compound; space group; case; functional; remark; result
Sc3TlH; P21; (30-4) surface; ML-r²SCAN; -; adsorption energy of H by r2SCAN -1.25 eV
InP/Al0.25Ga0.75Sb on GaSb(110); -; -; ML-HSE06 + spin-orbit coupling; this method failed a lab check; hole barrier from the first layer into the second -0.77 eV
Cu2SiSeS2; #44; Ga-for-Si substitution (Ga_Si), in the growth that favours it most; ML-r2SCAN with HSE06 band edges; further charges may be stable; formation energy with Fermi level in mid gap 0.27 eV
CaCu4Zn4; #87; -; ML-r²SCAN; -; estimated band gap 0.00 eV
Cu2InGaTe4; #82; -; ML-r2SCAN+rVV10, quasi-harmonic to first order; -; mean linear thermal expansion at 300 K by r2SCAN 9.0 10⁻⁶/K
W(SO4)2; #164; -; ML-r2SCAN+rVV10; -; formation energy -1.54 eV per atom
(SiO2)0.494(Ta2O5)0.205(TiO2)0.301 glass; -; -; an ML model of a learned potential; -; density 4.21 g/cm³
β-Al0.5In0.5GaO3/β-AlIn0.5Ga0.5O3 on β-Ga2O3(−201); -; -; an ML model of a dielectric-dependent hybrid + spin-orbit coupling; this method failed a lab check; hole barrier from the first layer into the second 0.18 eV
Mo3B2 (110) deposited on ScNiBi (110); -; -; ML-r2SCAN+rVV10; this method failed a lab check; work of separation 3.23 J/m²
CsZrF5; #64; -; ML-r²SCAN; -; static dielectric constant 8.5
V2Rh2In; #127; (001) surface plane; ML-r²SCAN; -; adsorption energy of NH3 by r2SCAN -0.78 eV
Y6OsBr10; #2; -; ML-r2SCAN+U; -; electron effective mass 9.8 electron masses
(SiO2)0.833(BaO)0.125(P2O5)0.042 glass; -; -; ML-r²SCAN; a learned potential made the glass; static dielectric constant 5.30
CoAl/InAs (001) metal-semiconductor junction; -; -; ML-r²SCAN; -; interface energy 1.37 J/m²
Rh(111) on Ta-ended Ta2N(10−11) (ε-Fe2N structure); -; -; ML-r2SCAN+rVV10; this method failed a lab check; work of separation 5.71 J/m²
Ti2Ni9Zn; P4/mmm; -; ML-r²SCAN; -; estimated band gap 0.00 eV
amorphous V40Mg33Sc19Si8 oxide; -; -; ML-r²SCAN; a learned potential made the glass; formation energy -2.87 eV/atom
Ta3Fe gate on amorphous ZrO2; -; -; ML-r²SCAN; a learned potential made the glass; unrelaxed work of separation 3.69 J/m²
Hf0.53Al0.47O1.489N0.184 glass; -; -; ML-r2SCAN+rVV10; a learned potential made the glass; Young's modulus 160 GPa
PtTe6; #148; (0001) surface plane; ML-RPBE; -; adsorption energy of H by RPBE 0.51 eV
Ta8Mn3MoC8; #82; -; ML-PBEsol; -; phonon-limited resistivity at 300 K 81 μΩ cm
CaCoRuC2; I-4m2; -; ML-r²SCAN; -; plasma frequency 3.75 eV
La2Ni2Al; #15; -; ML-r2SCAN, quasi-harmonic to first order; -; mean linear thermal expansion at 300 K by r2SCAN 11.7 10⁻⁶/K
Cs6Ba6Ca4IrTa7O36; P3m1; -; ML-r²SCAN; -; formation energy -2.82 eV per atom
LuBiCl6; #146; -; ML-r2SCAN+rVV10; -; electron effective mass 2.42 electron masses
Y3AsP2; #164; -; ML-HSE06; -; estimated band gap 0.00 eV
YIr/H-terminated diamond (110) metal-semiconductor junction; -; -; ML-r²SCAN; -; interface energy 0.29 J/m²
amorphous Y42Hf31Fe27 oxide; -; -; ML-r2SCAN+rVV10; a learned potential made the glass; density 6.66 g/cm³
Zn5Ga15Co9Os6; #13; (010) surface plane; ML-r²SCAN; -; surface energy 1.46 J/m²
Y2ZnTiO6; #14; -; ML-r2SCAN+U and HSE06; -; electronic permittivity 4.52
Ba3SrCu4Sb4Se12; Pbam; -; ML-HSE06; -; estimated band gap 1.32 eV
Y4Ni3AgSb8; #189; Ag–Sb exchange defect, charge: 0; ML-r²SCAN; -; energy to exchange two nearby atoms 1.29 eV